Machine-learning estimates, not calculations

| compound | space group | system | method | remark | result |
|---|---|---|---|---|---|
| monoclinic ZrO2 | - | substitutional Ga on the Zr site directly beside one W atom in place of a host Zr atom | ML-HSE06 | shallow levels aren't counted | thermodynamic charge transition level (0/-1) from the valence band 3.77 eV |
| Y3Al5O12 | Ia-3d | As migration by the vacancy mechanism, garnet, on O's site, paired with a vacancy of O, charge -1 | surrogate r2SCAN | - | diffusion barrier 3.68 eV |
| tetragonal SrTiO3 | - | Fe occupying one Ti site next to an extra Be atom between lattice sites | estimated HSE06 | - | defect-pair binding energy for Fe_Ti(+1) + Be_i(+2) → Fe_Ti–Be_i(+3) 0 eV |
| diamond-cubic Ge | Fd-3m | Ge vacancy beside a Te atom occupying a Ge site | ML-HSE06 | - | binding energy (positive if they attract) (Fermi level at mid-gap) 2.21 eV |